Estimates, from a fitted model

For each compound: ML-estimated fusion temperature [K]; ML-estimated thermal conductivity κ [W/(cm K)]; ML-estimated shear modulus [gigapascals]; ML-estimated formation energy [eV/atom]; ML-estimated Young's modulus [GPa]
CuPd2: 1500, 0.88, 47, -0.08, 130
Cl4RbYb: 970, 0.0104, 10, -2.5, 26
SiAu3: 950, 0.295, 25, -0.03, 72
BaEuSi: 1400, 0.0116, 18, -0.57, 43
In9Ni4Se11: 1100, 0.0134, 21, -0.54, 54
Hf26Rh8Sn9: 2000, 0.082, 62, -0.66, 170
La3CoBr3: 1100, 0.0079, 15, -1.5, 42
Ba2Li2Te2O5: 1300, 0.0154, 29, -2.1, 74